Compound, Symmetry, System, Functional, E_ads(N) from RPBE [eV]
HfAl4C4, P-3m1, (0001) surface, ML-RPBE, 1.49